Machine-learning estimates for materials that may not exist:

According to an ML model of the study of adsorption in HSE06 (starting from r2SCAN+rVV10's structures), the (103) face of Ba3Ca3AlBi4Sb [No. 139] has a hybrid-DFT (HSE06) adsorption energy for *O of -0.91 eV. According to ML-RPBE, the (110) face of Fe2SbAs3 [No. 6] has a RPBE-calculated hydrogen adsorption energy ΔE_H* of -0.07 eV. According to ML-DFT-r2SCAN, the (11-23) face of Zr9Os2C8 (zirconium osmium carbide) [No. 166] has an E_ads(F) from r2SCAN of -2.29 eV. At the ML-RPBE level, the (110) surface of BaScAs [P4/nmm] shows a RPBE-calculated sulfur adsorption energy ΔE_S* of -3.15 eV. According to ML-RPBE, the (111) face of Pd3Mn2O2 (palladium manganese oxide) [No. 199] has a RPBE-calculated hydrogen adsorption energy ΔE_H* of -0.45 eV. At the ML-RPBE level, the (111) face of intermetallic Fe3Pd [No. 221] shows a ΔE_CO* (RPBE) of -1.32 eV. At the ML-DFT-r2SCAN level, the (111) face of La10S19 (lanthanum sulfide) [No. 86] shows an E_ads(F) from r2SCAN of -1.01 eV. According to an ML model of the study of adsorption in HSE06 (starting from r2SCAN's structures), the (101) surface of LiSrCa2 [P4mm] has a hybrid-DFT (HSE06) adsorption energy for *H of -0.80 eV. According to ML-DFT-r2SCAN, the (131) face of Ta3CoB7 (tantalum cobalt boride) [No. 63] has a CH3 adsorption energy using the regularized-restored SCAN (r²SCAN) functional of 0.05 eV. At the ML model of the study of adsorption in HSE06 (starting from r2SCAN's structures) level, the (213) face of Sc6Ti2NiSeS8 [No. 121] shows a hybrid-DFT (HSE06) adsorption energy for *H of -0.73 eV. At the ML-DFT-r2SCAN level, the (110) face of Pd2GeAl [No. 225] shows a H2O adsorption energy using the regularized-restored SCAN (r²SCAN) functional of -0.60 eV. According to ML-RPBE, the (10-10) face of Hf5Sn3Ge (hafnium tin germanide) [No. 193] has a ΔE_OH* (RPBE) of -1.86 eV. At the ML model of the study of adsorption in HSE06+D4 (starting from r2SCAN's structures) level, the (001) face of intermetallic Y3Zn3Ga8 [No. 71] shows a H* adsorption energy ΔE_ads (hybrid DFT, HSE06+D4) of -0.25 eV. According to ML-RPBE, the (01-12) surface of Y4GeSe7 [P-3m1] has a RPBE-calculated hydrogen adsorption energy ΔE_H* of 0.71 eV. At the ML-DFT-r2SCAN level, the (112) face of intermetallic Cu3Pd21Ru5Rh35 [No. 115] shows an E_ads(Cl) from r2SCAN of -1.47 eV. According to ML-DFT-r2SCAN, the (221) face of Hf3ZrN4 (hafnium zirconium nitride) [No. 221] has an E_ads(F) from r2SCAN of -2.99 eV. At the ML-RPBE level, the (101) face of RuC2 (ruthenium carbide) [No. 58] shows a RPBE-calculated hydrogen adsorption energy ΔE_H* of -0.05 eV. At the ML model of the study of adsorption in HSE06+D4 (starting from r2SCAN's structures) level, the (100) face of PdPtB2 (palladium platinum boride) [No. 51] shows an O* adsorption energy ΔE_ads (hybrid DFT, HSE06+D4) of -0.60 eV. At the ML model of the study of adsorption in HSE06+D4 (starting from r2SCAN's structures) level, the (010) face of ZnTe4 (zinc telluride) [No. 53] shows an adsorption energy E_ads of CO calculated using HSE06 with the D4 dispersion correction of -0.15 eV. According to ML-RPBE, the (114) face of intermetallic Ru2NbAu2 [No. 139] has a RPBE-calculated nitrogen adsorption energy ΔE_N* of -0.33 eV. According to ML-RPBE, the (113) face of intermetallic ScRuGa5 [No. 123] has a ΔE_CO* (RPBE) of -1.55 eV. According to ML-RPBE, the (001) face of Ti3CSbN [No. 6] has a ΔE_CH3* (RPBE) of 0.44 eV. At the ML-BEEF-vdW, on RPBE's structures level, the (110) face of intermetallic SrIrGa5 [No. 123] shows a BEEF-vdW adsorption energy of OH of -1.07 eV. At the ML-RPBE level, the (10-11) face of BaZnGe (barium zinc germanide) [No. 194] shows a RPBE-calculated hydrogen adsorption energy ΔE_H* of -0.37 eV. According to ML-DFT-r2SCAN, the (100) face of TmNbO3 (thulium niobium oxide) [No. 122] has an E_ads(N) from r2SCAN of -1.37 eV. At the ML model of the study of adsorption in HSE06+D4 (starting from r2SCAN's structures) level, the (112) face of intermetallic Ni4InCr [No. 63] shows a H* adsorption energy ΔE_ads (hybrid DFT, HSE06+D4) of -0.98 eV. At the ML-RPBE level, the (110) surface of TiAlZn2 [F-43m] shows a RPBE-calculated carbon adsorption energy ΔE_C* of 1.58 eV. At the ML-DFT-r2SCAN level, the (11-1) surface of Ca2Co2Sb [C2/c] shows an E_ads(C) from r2SCAN of 2.00 eV. According to ML-RPBE, the (10-2) face of Zr3Np2Ti9Os4Rh18 [No. 11] has a ΔE_CH3* (RPBE) of 0.21 eV. At the ML model of the study of adsorption in HSE06 (starting from r2SCAN's structures) level, the (100) face of silicon ditelluride [No. 14] shows a hybrid-DFT (HSE06) adsorption energy for *N of 1.50 eV. At the ML-RPBE level, the (310) surface of Ba3Sr2Ca [Cmmm] shows a RPBE-calculated hydrogen adsorption energy ΔE_H* of -0.58 eV. According to an ML model of the study of adsorption in HSE06+D4 (starting from r2SCAN's structures), the (101) face of platinum manganese [No. 123] has a H* adsorption energy ΔE_ads (hybrid DFT, HSE06+D4) of -0.68 eV.